Values estimated by a neural network for possibly hypothetical materials (not first-principles results):

ML-HSE06 + spin-orbit coupling run on interface of InAs with In₀.₉₃₇₅Ga₀.₀₆₂₅P grown on GaAs(001) (remark: this method failed a lab check) finished: electron barrier from the first layer into the second = 0.5 eV
ML-HSE06 + spin-orbit coupling run on interface of Al₀.₉₃₇₅Ga₀.₀₆₂₅As₀.₃₁₂₅P₀.₆₈₇₅ with Al₀.₀₆₂₅Ga₀.₉₃₇₅As grown on AlP₀.₆₈₇₅Sb₀.₃₁₂₅(001) (remark: this method failed a lab check) finished: electron barrier from the first layer into the second = 0.2 eV